Calculated results with some random noise added

Q: What does approximate HSE06 give for a single Mg atom replacing In as a nearest neighbour of the Ge_In substitutional defect in bixbyite In2O3?
A: The energy gain upon Ge_In(+1) + Mg_In(0) → Ge_In–Mg_In(+1) is 0.1 eV.

Q: What does approximate HSE06 give for the V_N-V_Si pair in orthorhombic Si2N2O (remark: v_N–v_Si(-1) can rearrange into a lower defect; v_N–v_Si(-2) can rearrange into a lower defect; v_N–v_Si can rearrange into a lower defect)?
A: The transition level above valence band (-1/-2) is 3.26 eV.

Task: estimate the approximate HSE06 result for Ga in place of one Si atom paired with Mg on the Si site in 4H-SiC.
Answer: binding energy (positive if they attract) (Ga_Si(-1) + Mg_Si(0) → Ga_Si–Mg_Si(-1)) -0.1 eV

Task: estimate the approximate HSE06 result for Mg on B's site next to a vacancy of N in h-BN (space group P63/mmc).
Answer: E_B (neutral) 6.54 eV

Task: estimate the approximate HSE06 result for the nearest-neighbour pair of substitutional W on the Hf site and a single La atom replacing Zr in Hf0.5Zr0.5O2 in hafnia's polar orthorhombic form, with Hf and Zr in alternate (001) planes (remark: some electrons of La_Zr–W_Hf(-5) may be the host's own; La_Zr–W_Hf(-5) may not be converged; La_Zr–W_Hf(-7) may not be converged; some electrons of La_Zr–W_Hf(-7) may be the host's own; the host may rearrange around La_Zr–W_Hf(-7)).
Answer: transition level above valence band (-5/-7) 5.91 eV

Q: What does approximate HSE06 give for an oxygen vacancy beside scandium on the hafnium site in polar orthorhombic HfO2 (space group Pca21)?
A: The 0/-1 level below the conduction band minimum is 1.79 eV.

Task: estimate the approximate HSE06 result for P occupying one Si site with P at a site normally held by Ge as its nearest neighbour in zinc-blende SiGe (space group F-43m) (an ordered alloy) (remark: P_Ge–P_Si can rearrange into a lower defect; P_Si(+1) can rearrange into a lower defect).
Answer: binding energy (positive if they attract) (P_Ge(+1) + P_Si(+1) + 2 e⁻ → P_Ge–P_Si(0)) 0.51 eV

Task: estimate the approximate HSE06 result for Hf on the In site next to an extra, interstitial O atom in InGaZnO4 (space group P2/m) (an ordered alloy).
Answer: binding energy (attraction positive) for Hf_In(+1) + O_i(0) → Hf_In–O_i(+1) -0.17 eV

Q: What does approximate HSE06 give for Mg on Zr's site next to N on O's site in monoclinic ZrO2?
A: The charge-conserving binding energy for Mg_Zr(-2) + N_O(+2) → Mg_Zr–N_O(0) is 1.99 eV.

Task: estimate the approximate r2SCAN result for Au interstitial [+1] in silicon.
Answer: migration barrier (in all three dimensions) 0.18 eV

Task: estimate the approximate r2SCAN result for Cu_Au–V_Au pair in Au (fcc).
Answer: hopping barrier for long-range diffusion (in all three dimensions) 0.28 eV

Q: What does approximate HSE06 give for the N vacancy in w-AlN (remark: at or just beyond a band edge in HSE06)?
A: The -2/-3 level, VBM-referenced is 6.16 eV.